Machine-learning estimates, not calculations

SiC, +3 state of Co(i), 3C / estimated HSE06 / energy barrier for diffusion (excluding formation): 3.59 eV
silicon, Ni atom at an interstitial site, q = +1 / ML-r2SCAN / activation energy for migration: 0.17 eV